Machine-learning estimates, not calculations

| compound | symmetry | case | theory | result |
|---|---|---|---|---|
| α-quartz SiO2 | - | Al in place of one Si atom paired with a H atom at an interstitial site | ML-HSE06 | equilibrium binding energy at the conduction band's bottom -0.9 eV |
| diamond cubic Si | Fd-3m | Be atom at an interstitial site beside Ti in place of one Si atom | surrogate HSE06 | binding energy when E_F lies at mid-gap 0.44 eV |